ML-r2SCAN+rVV10 gives a-As24Sb21Se55 (remark: a learned potential made the glass) an E_form of -0.1 eV atom⁻¹.
ML-HSE06 with spin–orbit coupling predicts that aluminum arsenide/GaAs1−xPx (x = 0.4375) (substrate: In0.25Al0.75P(001)) (remark: this method failed a lab check) has a CBM of GaAs0.5625P0.4375 relative to AlAs of 0.4 eV.
ML-r2SCAN+rVV10 with HSE06 band edges predicts that the calcium tungstate (001)–titanium aluminide (101) interface has an n-SBH of 1.0 eV.
ML-r2SCAN meta-GGA predicts that Ba7V4Fe19 (space group C2/m) (remark: without LO-TO splitting) has a highest optical phonon frequency at Γ of 341 cm-1.